{"compound": "HfTa2Pd", "space_group": "P4mm", "method": "ML-DFT-r2SCAN", "E_f [eV per atom]": -0.27}